According to ML-r²SCAN+rVV10, NiTe2/monolayer MoTe2 has a unrelaxed work of separation of 0.31 J/m².

According to ML-r²SCAN+rVV10, TiSe2/monolayer GeSe has a unrelaxed work of separation of 0.34 J/m².